Surrogate-model predictions

Compound  Functional  Remark  Result
A15 Nb₃Te(110)/cubic Nb₃Pt(110) interface  ML-estimated r2SCAN+rVV10  -  work of separation (WoS) 6.26 J/m2
P6/mmm NbAu2(11-20) on P6422 TaSi2(0001)  ML-estimated r2SCAN+rVV10  -  work of separation (WoS) 3.9 J/m2
Al3Sc(111) on Ti2N(101) (anti-rutile structure)  ML-estimated r2SCAN+rVV10  this method has passed no lab check, and failed one on pairs that react  interfacial cleavage energy 2.99 J/m2
orthorhombic BaMgF₄(010)/orthorhombic antiperovskite Sr₃SiO(001) interface  ML-estimated r2SCAN+rVV10  -  work of separation (WoS) 0.65 J/m2
orthorhombic SrNbO₃(010)/tetragonal HfSiS(001) interface  ML-estimated r2SCAN+rVV10  -  work of separation (WoS) 1.2 J/m2
interface between Ag(111) and YOF(0001)  ML-estimated r2SCAN+rVV10  this method failed a lab check: a work of adhesion's change between two substrates  interfacial cleavage energy 0.46 J/m2
L12 HfIr₃(100)/hexagonal MoN(101̄0) interface  ML-estimated r2SCAN+rVV10  -  work of separation (WoS) 5.12 J/m2
hexagonal Nb₃Se₄(112̄0)/cubic YZn(100) interface  ML-estimated r2SCAN+rVV10  -  work of separation (WoS) 2.11 J/m2
tetragonal SrHCl(001)/triclinic Nb₂Se₉(001) interface  ML-estimated r2SCAN+rVV10  -  work of separation (WoS) 0.27 J/m2
Pm-3m NbIr3(100) on Pm-3m MgAu(111)  ML-estimated r2SCAN+rVV10  -  work of separation (WoS) 3.56 J/m2
hexagonal BaAg₅(101̄0)/hexagonal Sr(0001) interface  ML-estimated r2SCAN+rVV10  -  work of separation (WoS) 1.52 J/m2
P-3m1 CaO2H2(0001) on R-3m Ba2PCl(0001)  ML-estimated r2SCAN+rVV10  -  work of separation (WoS) 0.17 J/m2
MAX-phase Ti₂AlN(0001)/cubic LaNi₂(100) interface  ML-estimated r2SCAN+rVV10  -  work of separation (WoS) 3.65 J/m2
interface between Ir(001) and baddeleyite-type HfO₂(001)  ML-estimated r2SCAN+rVV10  this method failed a lab check: a work of adhesion's change between two substrates  interfacial cleavage energy 1.82 J/m2
cubic Ge(100)/trirutile MgSb₂O₆(100) interface  ML-estimated r2SCAN+rVV10  -  work of separation (WoS) 1.64 J/m2
bcc Nb(110)/α-MoB(001) interface  ML-estimated r2SCAN+rVV10  -  work of separation (WoS) 5.11 J/m2